## KRbAl6Ge2Sb4 (C2/c)
ML-r²SCAN results
mean κ_lat at 300 K with no phonon–isotope scattering (r2SCAN phonon BTE): 1.24 W m⁻¹ K⁻¹